ML estimates for materials that may not exist:

compound, symmetry, method, remark, highest zone-center phonon frequency [cm-1]
FeB31N32, "R3, #146", ML-DFT-r2SCAN, without LO-TO splitting, 1470
LiCoPO4, "C2/c, #15", ML-r2SCAN+U, without LO-TO splitting, 1087
Mg2TaO4, "P1, #1", ML-DFT-r2SCAN, without LO-TO splitting, 758
LaSc4WN7, Cm, ML-DFT-r2SCAN, without LO-TO splitting, 818
La2PbIrO6, "R-3m, #166", ML-PBEsol+U, without LO-TO splitting, 626
K2Cu2Si4O11, P-1, ML-DFT-r2SCAN, without LO-TO splitting, 1141
Na2Zn5S6, Cm, ML-DFT-HSE06, without LO-TO splitting, 362
ErLiO4F, "P21/c, #14", ML-DFT-r2SCAN, without LO-TO splitting, 1240
BaNpCl, "C2/m, #12", ML-r2SCAN+rVV10, without LO-TO splitting, 168
OsAs2P2, "P21/c, #14", ML-DFT-r2SCAN, without LO-TO splitting, 458
AcIn(BO3)2, "P32, #145", ML-r2SCANh, without LO-TO splitting, 1265
CsKLuCr2AuO12, P-1, ML-DFT-r2SCAN, without LO-TO splitting, 1030
NaCrGeO3(OH), "P212121, #19", ML-DFT-r2SCAN, without LO-TO splitting, 2795
ZrAg5, "P6/mmm, #191", ML-DFT-r2SCAN, without LO-TO splitting, 205
MnPo2, "R-3m, #166", ML-DFT-r2SCAN, without LO-TO splitting, 193
Na2CeI6, "P21/c, #14", ML-r2SCAN+rVV10, without LO-TO splitting, 178
LaRh2N2, "I4/mmm, #139", ML-DFT-r2SCAN, without LO-TO splitting, 659
Y4UCr2O10, "C2/c, #15", ML-r2SCAN+U, without LO-TO splitting, 652
Cu3Te11, "C2221, #20", ML-DFT-r2SCAN, without LO-TO splitting, 187
Fe11Si, "Cmmm, #65", ML-DFT-r2SCAN, without LO-TO splitting, 351
Mg6CdInSb8As8, "C222, #21", ML-r2SCAN+rVV10, without LO-TO splitting, 286
CeNpGe3Te3O14, "P21, #4", ML-DFT-r2SCAN, without LO-TO splitting, 848
Ra2CrPaO6, Fm-3m, ML-r2SCAN+U, without LO-TO splitting, 720
LiTeF5, "Cc, #9", ML-DFT-r2SCAN, without LO-TO splitting, 651